Calculated results with some random noise added

Calculations on C occupying one N site paired with an extra Ga atom between lattice sites at nearest-neighbour distance in wurtzite GaN [P63mc] with approximate HSE06 yield a reaction energy gain for C_N(-1) + Ga_i(+3) → C_N–Ga_i(+2) of 2.32 eV.
Calculations on In-site Ge with an adjacent In vacancy in charge state -2 in In2O3 (bixbyite) with approximate HSE06 yield a hopping barrier for long-range diffusion (in all three dimensions) of 2.14 eV.
With approximate HSE06, we obtain for a single W atom replacing Hf and Sr on the Hf sublattice side by side in Hf0.5Zr0.5O2 in hafnia's polar orthorhombic form, with Hf and Zr in alternate (001) planes (remark: some electrons of Sr_Hf–W_Hf(-5) may be the host's own; Sr_Hf–W_Hf(-5) may not be converged; some electrons of W_Hf(-3) may be the host's own) a fixed-charge binding energy (q = -5) of -0.65 eV.
With approximate r2SCAN, we obtain for migration of interstitial Zn in SiC [P63mc] (4H, charge 0) a rate-limiting migration barrier (within the (0 0 1) plane) of 0.74 eV.